Neural-network predictions for real and hypothetical materials (not calculations)

Crystal	Symmetry	System	Theory	Remark	Result
body-centered cubic Nb	-	dilute Fe impurity	ML-DFT (r2SCAN)	-	ΔH_sol (elemental solute reference) 0.38 eV
LaAlO3	No. 167	F_O center, at the allowed chemical potentials that minimize its formation energy	ML-r2SCAN with HSE06 band edges	further charges may be stable	defect formation energy with EF halfway between the VBM and CBM -0.95 eV
ordered Ca0.5Ba0.5CO3 (2-1-16)	No. 148	from the bulk band edges	ML-hybrid DFT (HSE06)	-	ionization potential (IP) 6.98 eV
interface of InxAl1−xAs (x = 0.75) with CdxZn1−xTe (x = 0.0625) grown on InP(001)	-	-	ML-HSE06 + spin-orbit coupling	this method failed a lab check	barrier height for holes going from the first layer to the second layer -0.19 eV
GaS (0001)/RuSb2 (010), coincidence cell 2	-	-	ML-r2SCAN+rVV10 with HSE06 band edges	-	barrier height for holes going from the film to the substrate -0.80 eV
Na4CdP2	No. 24	P hopping between interstitial positions, path: the easiest	ML-HSE06 on a learned potential's paths	-	migration barrier 0.65 eV
CuCrO2 (1-102)/BaHCl (001)	-	-	ML-r2SCAN+rVV10 with HSE06 band edges	-	barrier height for holes going from the film to the substrate 0.79 eV
Fe (110)/HfO2 (−111) (baddeleyite structure)	-	-	ML-r2SCAN+rVV10 with HSE06 band edges	-	n-type barrier height 1.89 eV
non-crystalline S0.6Sb0.4	-	-	ML-hybrid DFT (HSE06)	a learned potential made the glass	predicted bandgap without tail states 2.27 eV
AlGaN2 (10-10)/ZrSi2 interface	-	-	ML-DFT (r2SCAN)	-	interfacial energy per unit area (γ_int) 0.87 J/m^2
SbAsTe3	C2/m	at 300 K	ML-r2SCAN+rVV10	-	isotope-pure lattice thermal conductivity (LTC) 1.15 W m⁻¹ K⁻¹
Hf3Al2SiGe3	No. 6	-	ML-DFT (r2SCAN)	-	ρ(300 K) 27.7 uOhm cm
Au2O3 (100)/OsAs2 (101)	-	-	ML-r2SCAN+rVV10 with HSE06 band edges	-	barrier height for holes going from the film to the substrate -0.94 eV
W (110)/TaN (10−11) (ε-TaN structure)	-	-	ML-r2SCAN+rVV10	this method failed a lab check	work of separation W_sep 4.24 J/m^2
amorphous Co65B27W8	-	-	ML-DFT (r2SCAN)	a learned potential made the glass	density ρ 9.59 g cm⁻³
ZnAu3In20Se32	Fmm2	-	ML-r2SCAN+rVV10	-	bulk modulus B 34.6 GPa
K2CaGa2I2Cl6	No. 2	-	ML-r2SCAN+rVV10	-	predicted VBM–CBM gap 3.91 eV
CaFr2TiF8	No. 10	-	ML-DFT (r2SCAN)	-	bulk modulus B 28.4 GPa
Ga2InAsSe3	No. 1	-	ML-DFT (r2SCAN)	-	predicted VBM–CBM gap 1.24 eV
Mg3MnS4	P2/c	Mg and Mn on each other's sites, charge: 0	ML-DFT (r2SCAN)	-	antisite pair formation energy (nearby sites) -0.07 eV
Rb2CuBr2I2	No. 64	temp. 300 K	ML-r2SCAN+rVV10	-	isotope-pure lattice thermal conductivity (LTC) 0.44 W m⁻¹ K⁻¹
MgPd5Al2	I4/mmm	(103) surface	ML-RPBE	-	H adsorption energy (RPBE) -0.30 eV
interface of InxGa1−xP (x = 0.1875) with InxAl1−xP (x = 0.8125) grown on InAs0.5Sb0.5(001)	-	-	ML-HSE06 + spin-orbit coupling	this method failed a lab check	barrier height for electrons going from the first layer to the second layer 0.31 eV
Ca2Co3Ge (0001)	No. 194	-	ML-RPBE	-	N adsorption energy (RPBE) -0.95 eV
SrZr(BO3)2	P-31c	-	ML-DFT (r2SCAN)	-	electronic contribution to the dielectric constant 3.17
NaNi3Al4O12	No. 38	-	ML-DFT (r2SCAN)	-	electron band mass 4.4 mₑ
interface between AgNb and amorphous HfO2, with 2 O/nm² at the interface	-	-	ML-DFT (r2SCAN)	a learned potential made the glass	work per unit area to separate the interface without relaxation 1.96 J/m^2
Ca4Nb2O9	P-3c1	-	ML-r2SCAN+U and HSE06	-	low-frequency dielectric constant 13.9
Cs6K4BiF13	No. 24	-	ML-DFT (r2SCAN)	-	E_f -2.89 eV atom⁻¹
P63/mmc Zr3Al3C5(0001) on I4/m CsAgO(110), fit 2	-	-	ML-r2SCAN+rVV10 with HSE06 band edges	this method failed a lab check	n-type barrier height 0.39 eV
Ho6Ti2VN3 (211)	No. 221	-	ML-DFT (r2SCAN)	-	electron work function 2.96 eV
Hf (0001)/OsO2 (110) (rutile structure)	-	-	ML-r2SCAN+rVV10	this method failed a lab check	work of separation W_sep 5.71 J/m^2